Machine-learning estimates, not calculations

## alpha-Al2O3 (R-3c), Sn on Al's site next to Te on O's site
ML-estimated HSE06 results
remark: shallow levels aren't counted
CBM-referenced depth of ε(+2/+1): 6.61 eV

## crystalline InGaZnO4, with Ga and Zn ordered in rows, complex of substitutional calcium on the gallium sublattice and zinc on the oxygen site
ML-HSE06 results
remark: shallow levels aren't counted
depth of the +4/+3 level below the CBM: 2.6 eV

## wurtzite GaN, 1NN complex of substitutional Cd on the Ga site with the Cl_i defect
ML-predicted HSE06 results
remark: shallow levels aren't counted
distance of the -1/-2 level below the conduction band: 0.19 eV

## zinc-blende InP, extra O atom between lattice sites and the Ti_In substitutional defect side by side
ML-estimated HSE06 results
remark: shallow levels aren't counted
CBM-referenced depth of ε(+1/0): 0.25 eV